crystal, space group, case, functional, result
Pt2AlCdO8, Immm, -, ML-r²SCAN, bulk over shear modulus 2.38
AuGa2NiS4, No. 82, -, ML-r2SCAN+rVV10, density 5.55 g/cm³
In4PSb3, No. 215, -, ML-r2SCAN+rVV10, widest phonon gap 70 cm-1
OSeSi, No. 5, -, ML-r2SCAN+rVV10, Debye temperature 261 K
Ir2PdSn3Y3, No. 189, -, ML-r²SCAN, resistivity times mean free path along best axis 12.0 ×10⁻¹⁶ Ω m²
Cu3MnSe4, No. 215, -, ML-r²SCAN, log moment slope with log volume 0.53
VCo2Ni2, C2/m, -, ML-r²SCAN, cohesive energy 4.80 eV/atom
Sr4GeSe5, I4, -, ML-HSE06, reflectance below the gap 0.169
CoCr3, No. 129, -, ML-r²SCAN, largest atomic moment 2.51 μB
Al2NSb, No. 122, at 300 K, ML-r2SCAN+rVV10, frequency below which heat is carried (50%) 56.0 cm-1
Y4NbAgSe2S3, P-3m1, -, ML-r²SCAN, absorption of a small sphere in water (400 to 700 nm) 30.4 μm²/μm³
Sr2GdFr2TaO8, P4/mmm, -, ML-r²SCAN, minimum lattice thermal conductivity 0.760 W/(m K)
Cr3O4S8Te3, No. 10, at 300 K, ML-r2SCAN+rVV10, lattice thermal conductivity 3.58 W/(m K)
AgBi8Te4Au, Pmm2, -, ML-r2SCAN+rVV10, Young's modulus 40.8 GPa
SrAu9Zn2, I41/amd, -, ML-r²SCAN, reflectance (550 nm) 71.5 %
S2Y, No. 71, -, ML-r²SCAN, predicted least direct gap 1.75 eV